monoclinic Hg3Mg9RuSeTe13 in C2/m, #12
functional: ML-r²SCAN and r²SCAN+rVV10
total (electronic + ionic) dielectric constant: 13.1

orthorhombic Ca2CoO6Pd in Cmce, #64
functional: ML-r²SCAN+U and PBEsol+U
total (electronic + ionic) dielectric constant: 25.1

monoclinic BeN12Na2 in C2/m, #12
functional: ML-r2SCAN
total (electronic + ionic) dielectric constant: 5.40

orthorhombic F14Ga3K5 in Cccm, #66
functional: ML-r²SCAN+U and HSE06
total (electronic + ionic) dielectric constant: 7.1

rhombohedral B2O3 in R-3c, #167
functional: ML-PBE0
total (electronic + ionic) dielectric constant: 4.44

SmPO4 in P21/c
functional: ML-r²SCAN and HSE06
total (electronic + ionic) dielectric constant: 10.8

rhombohedral AgCs2F6Sc in R-3m, #166
functional: ML-r²SCAN and r²SCAN+rVV10
total (electronic + ionic) dielectric constant: 8.4

tetragonal Ba2O8Rb3Tl3 in I-42d, #122
functional: ML-r2SCAN
total (electronic + ionic) dielectric constant: 16.5

monoclinic GaO4Sb in C2/m, #12
functional: ML-r²SCAN0
total (electronic + ionic) dielectric constant: 9.4

Tl2SnI6 in Fm-3m
functional: ML-r²SCAN and r²SCAN+rVV10
total (electronic + ionic) dielectric constant: 18.7

Bi12AsO20 in I222
functional: ML-r²SCAN+U and HSE06
total (electronic + ionic) dielectric constant: 36.9

tetragonal CaO2Zn in P4/mmm, #123
functional: ML-r2SCAN
total (electronic + ionic) dielectric constant: 36.2

triclinic GaNa4O4 in P-1, #2
functional: ML-r²SCAN+U and HSE06
total (electronic + ionic) dielectric constant: 6.47

W3SeO8 in P-1
functional: ML-r²SCAN+D4
total (electronic + ionic) dielectric constant: 25.0

hexagonal Cs4Ga4S3SeTe4 in P63/mmc, #194
functional: ML-r²SCAN and r²SCAN+rVV10
total (electronic + ionic) dielectric constant: 8.1

trigonal GaIn3Te4 in P31m, #157
functional: ML-HSEsol
total (electronic + ionic) dielectric constant: 10.1

orthorhombic Cs3Ga2Mo3NdO14 in Pnma, #62
functional: ML-r2SCAN
total (electronic + ionic) dielectric constant: 9.5

BaSn2O5 in P21/c
functional: ML-r2SCAN
total (electronic + ionic) dielectric constant: 12.7

trigonal C3Ca6Cl4F2N6 in P-3m1, #164
functional: ML-r2SCAN
total (electronic + ionic) dielectric constant: 6.6

triclinic Al2S3SeZn in P1, #1
functional: ML-r²SCAN and r²SCAN+rVV10
total (electronic + ionic) dielectric constant: 7.6

GdFeO3 in Pnma
functional: ML-PBEsol+U
total (electronic + ionic) dielectric constant: 28.4

monoclinic Al2Hf4O11 in C2/c, #15
functional: ML-r2SCAN
total (electronic + ionic) dielectric constant: 16.1

orthorhombic Ca2GeO4 in Cmcm, #63
functional: ML-r²SCAN, with HSE06's ε∞
total (electronic + ionic) dielectric constant: 9.4

rhombohedral AuNa2Nb3O10Rb2 in R3m, #160
functional: ML-r2SCAN
total (electronic + ionic) dielectric constant: 51.2